Rough figures, taken from calculations and perturbed at random

1. α-Al2O3 in #167, complex formed by an Y-on-Al substitution and a N-on-O substitution: approximate HSE (remark: N_O–Y_Al(+4) may not be converged; the host may rearrange around N_O–Y_Al(+4)) association energy ((N_O-Y_Al) (q = +4) from N_O (q = +3) + Y_Al (q = +1), energy cost of separating the pair) 0.66 eV
2. HfZrO4 in Pc, N on O's site next to Si on Hf's site, an ordered alloy: approximate HSE (remark: N_O–Si_Hf(+7) may not be converged; the host may rearrange around N_O(+5); N_O(+5) may not be converged) association energy ((N_O-Si_Hf) (q = +7) from N_O (q = +5) + Si_Hf (q = +1) + h⁺, energy cost of separating the pair) 3.04 eV
3. baddeleyite (ZrO2), complex formed by an interstitial F atom and a Sc-on-Zr substitution: approximate HSE (remark: Sc_Zr–F_i(0) can rearrange into a lower defect; the host may rearrange around Sc_Zr–F_i(0); Sc_Zr–F_i can rearrange into a lower defect; the host may rearrange around F_i(0); F_i can rearrange into a lower defect) association energy (neutral pair from neutral constituents, energy cost of separating the pair) 0.76 eV
4. monoclinic HfO2, complex formed by a Ti-on-Hf substitution and a Sc-on-Hf substitution: approximate HSE (remark: the host may rearrange around Sc_Hf–Ti_Hf(+1)) transition level ε(+1/0) measured from the VBM 0.09 eV
5. wurtzite GaN, K_i diffusion, +1 charge state: approximate HSE migration barrier in the (0 0 1) plane 0.93 eV
6. α-quartz SiO2 in #154, complex formed by an interstitial H atom and an Al-on-Si substitution: approximate HSE transition level ε(+1/0) measured from the VBM 0.73 eV
7. Si-I, complex formed by a Sb substitutional and an In substitutional: approximate HSE association energy (neutral pair from neutral constituents, energy cost of separating the pair) 1.79 eV
8. zinc-blende GaAs in F-43m, C on As's site next to Cu on Ga's site: approximate HSE transition level ε(-2/-3) measured from the VBM 0.53 eV